| crystal | method | electron barrier [eV] |
|---|---|---|
| interface between Nb(110) and Y₂SiO₅(−111) | ML-r2SCAN+rVV10 with HSE06 band edges | 2.20 |
| interface between Y(0001) and ZnAl₂O₄(001) | ML-r2SCAN+rVV10 with HSE06 band edges | 1.33 |